Machine-learning estimates, not calculations

* monoclinic ZrO2 (P21/c), Fe on Zr's site next to interstitial F: ML-predicted HSE06 (remark: shallow levels aren't counted) trap level Et − Ev (+/0) 0.77 eV
* 3C-SiC (F-43m), P on Si's site next to interstitial Cl: estimated HSE06 (remark: shallow levels aren't counted) trap level Et − Ev (2+/0) 1.53 eV
* MgO (Fm-3m), Ti on Mg's site next to interstitial Fe: estimated HSE06 (remark: shallow levels aren't counted) trap level Et − Ev (0/-) 6.47 eV
* CuAu-I ordered In₀.₅Ga₀.₅As, V_{As}–Ge_{Ga}, ordered alloy structure: estimated HSE06 (remark: shallow levels aren't counted) trap level Et − Ev (2+/0) 0.49 eV
* 2H-MoS2 (P63/mmc), C on S's site next to Si on S's site: ML-estimated HSE06 (remark: shallow levels aren't counted) trap level Et − Ev (0/-) 0.87 eV
* ZnTe (zinc telluride), W_{Zn}–F_{Te}: ML-predicted HSE06 (remark: shallow levels aren't counted) trap level Et − Ev (+/-) 1.49 eV
* GaAs (gallium(III) arsenide), Sc_{Ga}–Ga_{As}: ML-estimated HSE06 (remark: shallow levels aren't counted) trap level Et − Ev (0/-) 0.58 eV
* monoclinic gallia, Cd_{Ga}–Be_{Ga}: surrogate HSE06 (remark: shallow levels aren't counted) trap level Et − Ev (-/2-) 1.74 eV
* HfZrO4 (Pc), Ta on Zr's site next to interstitial Hf, an ordered alloy: ML-estimated HSE06 (remark: shallow levels aren't counted) trap level Et − Ev (2+/+) 4.26 eV
* m-hafnium dioxide, Ti_{Hf}–Re_{Hf}: estimated HSE06 (remark: shallow levels aren't counted) trap level Et − Ev (3+/2+) 1.99 eV
* alpha-quartz silicon dioxide, Cuᵢ–Be_{Si}: ML-predicted HSE06 (remark: shallow levels aren't counted) trap level Et − Ev (-/3-) 7.73 eV
* bixbyite indium sesquioxide, Si_{O}–P_{In}: estimated HSE06 (remark: shallow levels aren't counted) trap level Et − Ev (4+/2+) 1.71 eV
* wurtzite BeO (P63mc), S on O's site next to W on Be's site: ML-predicted HSE06 (remark: shallow levels aren't counted) trap level Et − Ev (-/2-) 8.03 eV
* anatase titania, Zn_{Ti}–Li_{Ti}: ML-estimated HSE06 (remark: shallow levels aren't counted) trap level Et − Ev (+/0) 1.03 eV
* GaN (gallium(III) nitride), Cd_{Ga}–Ag_{Ga}: ML-HSE06 (remark: shallow levels aren't counted) trap level Et − Ev (+/0) 0.08 eV
* sinoite (disilicon dinitride oxide), Ti_{Si}–P_{Si}: surrogate HSE06 (remark: shallow levels aren't counted) trap level Et − Ev (2-/3-) 6.44 eV